Surrogate-model predictions

NbIr3(111) (Pm-3m) on top of Zr2Ni(110) (I4/mcm) / ML-r2SCAN+rVV10 / work of separation: 5.45 J/m²
zirconium dodecaboride (110) (Fm-3m) on top of Ti3InN(110) (Pm-3m) / ML-r2SCAN+rVV10 / work of separation: 5.59 J/m²
VTc(100) (Pm-3m) on top of copper diselenide (010) (Pnnm) / ML-r2SCAN+rVV10 / work of separation: 3.8 J/m²
Fd-3m Ti2C(111) on Fd-3m LaRh2(111) / ML-r2SCAN+rVV10 / work of separation: 3.24 J/m²
nickel antimonide (10-10) (P63/mmc) on top of magnesium dititanate (110) (Cmcm) / ML-r2SCAN+rVV10 (remark: this method failed a lab check: work of separation) / work of separation: 0.35 J/m²
Ta3AlC2(0001) (P63/mmc) on top of strontium orthovanadate (0001) (R-3m) / ML-r2SCAN+rVV10 (remark: this method failed a lab check: work of separation) / work of separation: 0.94 J/m²
aluminum(111) (Fm-3m) on top of scandium monosilicide (010) (Cmcm) / ML-r2SCAN+rVV10 / work of separation: 1.86 J/m²
chromium aluminum carbide (0001) (P63/mmc) on top of cesium fluoride (100) (Fm-3m) / ML-r2SCAN+rVV10 (remark: this method failed a lab check: work of separation) / work of separation: 0.44 J/m²
zinc sulfide (111)B (F-43m) on top of yttrium iodide (0001) (R-3) / ML-r2SCAN+rVV10 / work of separation: 0.27 J/m²
strontium(001) bonded to ditantalum silicide (101) / ML-r2SCAN+rVV10 (remark: this method has passed no lab check, and failed one on pairs that react) / work of separation: 1.64 J/m²
FeCo(110) (Pm-3m) on top of titanium carbide (100) (Fm-3m) / ML-r2SCAN+rVV10 / work of separation: 3.42 J/m²
vanadium monoboride (010) (Cmcm) on top of copper dialuminide (211) (I4/mcm) / ML-r2SCAN+rVV10 / work of separation: 4.09 J/m²
CoPt(100) (P4/mmm) on top of boron nitride (110) (F-43m) / ML-r2SCAN+rVV10 (remark: this method failed a lab check: work of separation) / work of separation: 2.76 J/m²
Fm-3m TiC(100) on Pbca ZnSb(001) / ML-r2SCAN+rVV10 (remark: this method failed a lab check: work of separation) / work of separation: 0.99 J/m²
Pd7Se2(10-1) (P21/c) on top of potassium sulfide (110) (Fm-3m) / ML-r2SCAN+rVV10 (remark: this method failed a lab check: work of separation) / work of separation: 1.09 J/m²
Fm-3m Pt(110) on Pnnm NiSb2(110) / ML-r2SCAN+rVV10 / work of separation: 3.85 J/m²
cobalt disilicide (111) (Fm-3m) on top of ditantalum boride (101) (I4/mcm) / ML-r2SCAN+rVV10 / work of separation: 4.19 J/m²
nickel(110) (Fm-3m) on top of titanium(0001) (P63/mmc) / ML-r2SCAN+rVV10 / work of separation: 5.8 J/m²
scandium trialuminide (100) (Pm-3m) on top of scandium arsenide (100) (Fm-3m) / ML-r2SCAN+rVV10 / work of separation: 1.35 J/m²
K(110) on Nb2C(0001) (anti-CdI2 structure) / ML-r2SCAN+rVV10 (remark: this method has passed no lab check, and failed one on pairs that react) / work of separation: 0.97 J/m²
P6/mmm HfB2(10-11) on Pm-3m LaZn(111) / ML-r2SCAN+rVV10 / work of separation: 2.95 J/m²
Pm-3m BaMoO3(100) on Fm-3m Rh(111) / ML-r2SCAN+rVV10 / work of separation: 2.62 J/m²
Pm-3m PdCu3(111) on R-3c InF3(0001) / ML-r2SCAN+rVV10 (remark: this method failed a lab check: work of separation) / work of separation: 0.72 J/m²
Fm-3m Ni(111) on I4/mcm Fe2B(001) / ML-r2SCAN+rVV10 / work of separation: 4.43 J/m²
iridium(110) (Fm-3m) on top of zirconium disilicide (001) (Cmcm) / ML-r2SCAN+rVV10 / work of separation: 5.07 J/m²
molybdenum monocarbide (10-10) (P-6m2) on top of BaPdS2(010) (Cmcm) / ML-r2SCAN+rVV10 (remark: this method failed a lab check: work of separation) / work of separation: 1.01 J/m²
platinum(111) bonded to lanthanum aluminate (10−10) / ML-r2SCAN+rVV10 (remark: this method failed a lab check: a work of adhesion's change between two substrates) / work of separation: 1.12 J/m²
AgLaOS(001) (P4/nmm) on top of lead iodide (0001) (P63mc) [4H polytype] / ML-r2SCAN+rVV10 / work of separation: 0.48 J/m²
CuBS2(110) (I-42d) on top of magnesium tantalate (100) (P42/mnm) / ML-r2SCAN+rVV10 / work of separation: 0.3 J/m²
Cmcm YGe(111) on I4/m Ti5Se4(110) / ML-r2SCAN+rVV10 / work of separation: 1.1 J/m²
CuAu(101) bonded to Ti-terminated pentatitanium trisilicide (0001) / ML-r2SCAN+rVV10 (remark: this method has passed no lab check, and failed one on pairs that react) / work of separation: 3.41 J/m²
Cmcm LaRh(001) on P63/mmc Sr(0001) / ML-r2SCAN+rVV10 / work of separation: 1.41 J/m²